Formula; Method; Remark; Hole barrier from the first layer into the second [eV]
Cd0.0625Mg0.9375S/In0.6875Al0.3125As on Ge(110); ML-HSE06 with spin–orbit coupling; this method failed a lab check; -2.49
GaP/GaAs0.4375P0.5625 on GaAs(001); ML-HSE06 with spin–orbit coupling; this method failed a lab check; -0.12
junction between AlGaN (68.75% Al) and InAlN (18.75% In) (substrate: AlN(0001)); ML-HSE06 with spin–orbit coupling; this method failed a lab check; -0.33
Si/Co0.65625Ge0.34375 on Si0.5Ge0.5(110); ML-HSE06 with spin–orbit coupling; this method failed a lab check; 0.01